According to ML-hybrid DFT (HSE06), Br4 Cd1 Mn1(02-27) surface (space group R-3m) (from the bulk band edges) has an ionization energy of 7.52 eV.
According to ML-HSE06 with spin-orbit coupling, Sr3Li2Be4SiH6Se4 (space group Pc) has an estimated band gap of 2.24 eV.
According to ML-DFT (r2SCAN), Nb2Co5Ir2Ru5W2 (space group Imm2) has a shear modulus of 129 GPa.
At the ML-DFT (r2SCAN) level, Pb5Zr3Ti2O15 (space group R3m) shows an electron effective mass of 3.4 electron masses.